Compound, Symmetry, System, Method, Result
YZn₂Ga, Cmcm, -, ML-r2SCAN, bulk resistivity times mean free path along the axis where the product is largest 22.4 ×10⁻¹⁶ Ω m²
Mn₂₁ZnGaAg₃₀Ir₇, Pmmm, -, ML-r2SCAN, interband ε2 at 1.5 eV 26.3
Ba₂Pd₂Cu, Immm, -, ML-r2SCAN, lowest Drude plasma frequency 2.75 eV
Sr₂CeSbO₆, C2/m, at 300 K, ML-r2SCAN+U, median group speed of heat-conducting phonon modes 2.69 km/s
PrB₆ (111)/TiAlN₂ (001) [rock salt (100)] stack, -, -, ML-r2SCAN+rVV10, minimum distance across the interface d_min 1.96 angstrom
Ba2MnYN3, P63mc, -, ML-r2SCAN, net magnetization 0.000 Bohr magnetons per atom
Sc2MgAu3, P4/mmm, -, ML-r2SCAN, elastic modulus c44 51.4 GPa
Ir2Zn9Al, C222, -, ML-r2SCAN, lowest Drude plasma frequency 3.74 eV